{"compound": "K2SiO3", "space_group": "P2_1/c", "method": "ML-r2SCAN", "estimated minimum direct band gap [eV]": 4.57}
{"compound": "Sn4B6O12S", "space_group": "I-43m", "method": "ML-r2SCAN", "maximum longitudinal piezoelectric voltage coefficient [mV m/N]": 43}
{"compound": "beryllium gallium selenide BeGa2Se4", "space_group": "P-42m", "method": "ML-r²SCAN+rVV10 shifted to the HSE06 gap", "theoretical maximum power conversion efficiency of a 0.5 μm thick solar cell from direct absorption [%]": 13.9}
{"compound": "BiAlTeO6", "space_group": "P312", "method": "ML-r2SCAN", "estimated bandgap volume deformation potential α_V [eV]": -0.93}
{"compound": "Pd6PtGa2", "space_group": "Fmmm", "method": "ML-r2SCAN", "reflectivity at 650 nm [%]": 64.0}
{"compound": "gallium vanadium oxide Ga3VO7", "space_group": "R3m", "system": "absolute temperature 300 K", "method": "ML-r²SCAN+U", "heat-capacity-weighted anharmonic phonon linewidth as a percentage of frequency": 3.56}
{"compound": "uranium cobalt germanide UCo6Ge6", "space_group": "P6/mmm", "method": "ML-r2SCAN", "spin polarisation of the current [%]": -13}
{"compound": "Sr-Ga-In compound Sr3Ga6In5", "space_group": "Immm", "method": "ML-r2SCAN", "absorptance averaged over the solar spectrum in the opaque limit [%]": 31.6}